Properties predicted by machine learning (not first-principles results):

[ML-r²SCAN shifted to the HSE06 gap] GaYO3 (space group C2/c): E_onset (direct absorption, α = 1/μm) = 5.30 eV
[ML-r²SCAN shifted to the HSE06 gap + spin-orbit coupling] Al2FeTe4 (space group Fd-3m): E_onset (direct absorption, α = 1/μm) = 1.57 eV